Surrogate-model predictions

estimated r2SCAN+rVV10 predicts that Cmce Ga(111) on Fm-3m Ar(111) (remark: this method failed a lab check: work of separation) has a work of interfacial separation of 0.19 J/m^2.